Surrogate-model predictions

ML-predicted HSE06 predicts that B on C's site next to interstitial Ni in 4H-SiC (space group P63mc) has an E_b (E_F at the VBM, > 0 is attractive) of 1.34 eV.

ML-HSE06 predicts that the Au_Si–Ag_Si pair in diamond cubic silicon (space group Fd3̄m) has an E_b ((Ag_Si–Au_Si) (q = -1) from Ag_Si (q = 0) + Au_Si (q = -1), > 0 is attractive) of 1.71 eV.

ML-HSE06 gives Y on Hf's site next to interstitial Li in monoclinic HfO2 (space group P21/c) an E_b ((Y_Hf–Liᵢ) (q = 0) from Y_Hf (q = -1) + Liᵢ (q = +1), > 0 is attractive) of 0.32 eV.